TaPd5P [P4/mmm] / ML-DFT-r2SCAN / predicted band-gap energy: 0.0 eV
calcium telluride [Fm-3m] / ML-DFT-HSE06 / ε(0): 11
In₈As₇P [F-43m], Mg atom occupying an In lattice site (Mg_{In}), in the growth regime where the defect forms most readily / ML-r²SCAN+rVV10 with HSE06 band edges (remark: further charges may be stable) / formation energy for EF in the middle of the band gap: 0.6 eV
Sr4HfN4 [P-1] / ML-DFT-r2SCAN / effective mass of holes: 2.3 m0
ZrMo₂(111) (Fd-3m) grown on C(100) (Fd-3m) / ML-r²SCAN+rVV10 (remark: this method failed a lab check) / work of interfacial separation: 5.6 J/m2
C₁₄H₁₇N₅ [P-1] / ML-DFT-HSE06 / predicted band-gap energy: 3.9 eV
TbRuScO [P4/nmm] / ML-DFT-r2SCAN / free-carrier plasma frequency: 2.8 eV
RuAl(110)–MgF₂(110) interface / ML-r²SCAN+rVV10 with HSE06 band edges / n-type Schottky barrier height: 2.9 eV
amorphous W₀.₅₆La₀.₃₈B₀.₀₆O₂.₁N₀.₁₆ / ML-r²SCAN with HSE06's shift (remark: a learned potential made the glass; this method failed a lab check) / predicted Tauc band gap: 4.1 eV
Zr₄C₂TlP [P-6m2], Tl–Zr antisite pair, charge: 0 / ML-DFT-r2SCAN / ΔE for site exchange of a nearby atom pair: 4.4 eV
TiSi₂(001) (Cmcm) grown on BiGaO₃(001) (Pcca) / ML-r²SCAN+rVV10 (remark: this method failed a lab check) / work of interfacial separation: 1.5 J/m2
amorphous Bi₀.₆₅Al₀.₁₉Ge₀.₁₆O₀.₉₄N₀.₄₂ / ML-r²SCAN+rVV10 (remark: a learned potential made the glass) / mass density (ρ): 7.1 g/cm3
LiNa₃Ru₂O₆ [C2/m] / ML-PBEsol+U (remark: without LO-TO splitting) / ω_max(Γ): 618 cm^-1
Sr₅P₄(101) surface [Pnma], from the bulk band edges / ML-DFT-HSE06 / ionization potential (IP): 3.0 eV
Tc₄Br₃ClF₁₂ [Pma2] / ML-r²SCAN+rVV10 / formation energy from the elements: -1.9 eV per atom
Mn₂Ni₂Al(107) surface [I4/mmm] / ML-DFT-r2SCAN / E_vac − EF: 4.5 eV